Crystal  Method  Remark  Work of separation per unit area [J m⁻²]
PbSe(100) covered by PtGe(011)  ML-r2SCAN+rVV10  this method failed a lab check  0.75
monoclinic Al2O3(100) covered by ZrGe(001)  ML-r2SCAN+rVV10  this method failed a lab check  0.65
ThOS(001) covered by Bi2TeO6(010)  ML-r2SCAN+rVV10  this method failed a lab check  1.57
cubic C(100) covered by Nb2Se(001)  ML-r2SCAN+rVV10  this method failed a lab check  2.21
R-3m HgIn(11-20) on F-43m ZnTe(110)  ML-r2SCAN+rVV10  this method failed a lab check  0.50
cubic LaAlO3(100) covered by RbLaO2(10-14)  ML-r2SCAN+rVV10  this method failed a lab check  2.57
P-6m2 WC(10-10) on P63/mmc Pt2Si3(10-10)  ML-r2SCAN+rVV10  this method failed a lab check  2.72
NdSe(100) covered by Nb5Si3(110)  ML-r2SCAN+rVV10  this method failed a lab check  1.96
Ca2GeO4(100) covered by AuZn(100)  ML-r2SCAN+rVV10  this method failed a lab check  1.09
MgCN2(01-12) covered by YGa2(0001)  ML-r2SCAN+rVV10  this method failed a lab check  0.96
LaPd3(100) covered by NaBr(100)  ML-r2SCAN+rVV10  this method failed a lab check  0.94
P63/mmc Hf2S(0001) on P63mc BeO(10-10)  ML-r2SCAN+rVV10  this method failed a lab check  1.54